The silver–mercury anti-site defect pair in monoclinic Ag₂HgGeS₄ in Pc (charge: 0) was studied in ML-DFT-r2SCAN, where its energy cost of swapping two nearby atoms equals 0.2 eV. Within ML-r2SCAN+rVV10, monoclinic FrAt₂ in C2/m (T = 300 K) is found to have an isotopically pure lattice thermal conductivity of 0.29 W/(m K). Within ML-DFT-r2SCAN, orthorhombic ScTaCo₂Sb₂ in Pmn2₁ is found to have an ε(0) of 26. Within ML-DFT-HSE06, tetragonal La₂BiTe₃ in P4/nmm is found to have a predicted VBM–CBM gap of 0.0 eV.